At the ML-r2SCAN meta-GGA level, ordered In0.25Al0.75Sb (Pmn21, orthorhombic) shows a low-frequency dielectric constant of 12.5. According to ML-r2SCAN meta-GGA, the Na/H-terminated diamond (111) metal-semiconductor junction has an interfacial energy of -0.78 J/m2. At the ML-r2SCAN+rVV10 level, Fe2Ti5O13 (P1, triclinic) shows a B_0 of 206 GPa. At the ML-r2SCAN+rVV10 level, Sr3SbAs (P21/c, monoclinic) shows an effective hole mass of 1.46 m_e. At the ML-HSE06 with spin–orbit coupling level, In0.75Ga0.25As0.5Sb0.5/In0.25Ga0.75Sb on In0.125Al0.875Sb(001) (remark: this method failed a lab check) shows a valence band offset of the first layer with respect to the second layer of -0.23 eV. At the ML-r2SCAN meta-GGA level, TaCr2Au2N2 (P63/mmc, hexagonal) shows a formation energy per atom of -0.58 eV atom⁻¹. At the ML-r2SCAN meta-GGA level, a-SiO2/a-HfO2 (oxide layer: 75% Ho + 25% Al) (remark: a learned potential made the glass; this method failed a lab check; the HfO2 is largely crystalline) shows a ΔV_th of -0.263 V. At the ML-HSE06 with spin–orbit coupling level, the interface of Zn0.75Mg0.25Se0.25Te0.75 with Al0.5Ga0.5As0.125Sb0.875 (substrate: InP(001)) (remark: this method failed a lab check) shows a conduction band offset of the second layer with respect to the first layer of -0.05 eV.